{"formula": "hexagonal AgInSr", "sg": "P-62m, no. 189", "xc": "ML-r2SCAN meta-GGA", "reflectance (633 nm) [%]": 65.0}
{"formula": "tetragonal Au4IrRh3", "sg": "P4/mmm, no. 123", "xc": "ML-r2SCAN meta-GGA", "reflectance (633 nm) [%]": 73.4}
{"formula": "Ag4SnSe5", "sg": "I4/m", "xc": "ML-r2SCAN+rVV10", "reflectance (633 nm) [%]": 34.6}
{"formula": "tetragonal Cr4SrBa3", "sg": "P4/mmm, no. 123", "xc": "ML-r2SCAN meta-GGA", "reflectance (633 nm) [%]": 44.9}